Learned estimates of DFT results for known or invented materials (not calculations).

We ran ML-r2SCAN+rVV10 on ScF3 (100) on top of Cu3NbSe4 (100) (remark: this method failed a lab check) and found that its W_sep is 0.40 J/m^2.
When Au (111) on top of SrGd2O4 (100) is calculated with ML-r2SCAN+rVV10 (remark: this method failed a lab check), the W_sep is 0.78 J/m^2.
We ran ML-r2SCAN+rVV10 on Ag2MoO4 (111) on top of Sb2Te3 (0001) (remark: this method failed a lab check) and found that its W_sep is 0.66 J/m^2.
We ran ML-r2SCAN+rVV10 on Pd16S7 (110) on top of hexagonal C (0001) (remark: this method failed a lab check) and found that its W_sep is 0.63 J/m^2.
When fcc Co (100) on top of Sr2Ge (100) is calculated with ML-r2SCAN+rVV10 (remark: this method failed a lab check), the W_sep is 1.46 J/m^2.
When HfH2 (112) on top of RuO2 (110) is calculated with ML-r2SCAN+rVV10 (remark: this method failed a lab check), the W_sep is 4.23 J/m^2.
When TlInSe2 (211) on top of BaMg2Sb2 (10-11) is calculated with ML-r2SCAN+rVV10 (remark: this method failed a lab check), the W_sep is 0.57 J/m^2.
We ran ML-r2SCAN+rVV10 on trigonal La2O3 (0001) on top of ScAl3N4 (010) [wurtzite (11-20)] (remark: this method failed a lab check) and found that its W_sep is 1.93 J/m^2.
When TaRu (101) on top of ScPtSb (100) is calculated with ML-r2SCAN+rVV10 (remark: this method failed a lab check), the W_sep is 2.85 J/m^2.
When BiOF (001) on top of Ni2Ge (001) is calculated with ML-r2SCAN+rVV10 (remark: this method failed a lab check), the W_sep is 0.79 J/m^2.
We ran ML-r2SCAN+rVV10 on Pnma BaSi2O5(100) on I4/mmm SnF4(001), fit 2 (remark: this method failed a lab check) and found that its W_sep is 0.22 J/m^2.
We ran ML-r2SCAN+rVV10 on Na2PtO2 (010) on top of SiC (100) (F-43m) (remark: this method failed a lab check) and found that its W_sep is 2.39 J/m^2.
We ran ML-r2SCAN+rVV10 on Fdd2 Sr3P4(110) on 6H SiC(10-10) (remark: this method failed a lab check) and found that its W_sep is 2.10 J/m^2.
We ran ML-r2SCAN+rVV10 on trigonal Si3N4 (10-10) on top of Y2O3 (110) (remark: this method failed a lab check) and found that its W_sep is 2.79 J/m^2.
We ran ML-r2SCAN+rVV10 on ZrS2 (0001) on top of MgF2 (100), lattice match 4 (remark: this method failed a lab check) and found that its W_sep is 0.19 J/m^2.
We ran ML-r2SCAN+rVV10 on tetragonal MoO2 (100) on top of SrNbO3 (010), lattice match 2 (remark: this method failed a lab check) and found that its W_sep is 2.06 J/m^2.
We ran ML-r2SCAN+rVV10 on LiCl (100) on top of Ge (110) (remark: this method failed a lab check) and found that its W_sep is 0.23 J/m^2.
When NbSe2 (0001) on top of cubic PbTiO3 (100) is calculated with ML-r2SCAN+rVV10 (remark: this method failed a lab check), the W_sep is 0.50 J/m^2.
When Ti3Se4 (10-10) on top of MgGeN2 (010) is calculated with ML-r2SCAN+rVV10 (remark: this method failed a lab check), the W_sep is 1.57 J/m^2.
When Cu2MgSiS4 (010) on top of SrO (100) is calculated with ML-r2SCAN+rVV10 (remark: this method failed a lab check), the W_sep is 0.53 J/m^2.
When P42/nmc ZrO2(001) on P212121 BaGeO3(001) is calculated with ML-r2SCAN+rVV10 (remark: this method failed a lab check), the W_sep is 1.01 J/m^2.
We ran ML-r2SCAN+rVV10 on CdCl2 (0001) on top of RbTmS2 (0001) (remark: this method failed a lab check) and found that its W_sep is 0.22 J/m^2.
When BaCl2 (001) on top of Ag2SiO3 (011) is calculated with ML-r2SCAN+rVV10 (remark: this method failed a lab check), the W_sep is 0.99 J/m^2.
When TiGe2 (111) on top of AgCu2PS4 (010) is calculated with ML-r2SCAN+rVV10 (remark: this method failed a lab check), the W_sep is 0.63 J/m^2.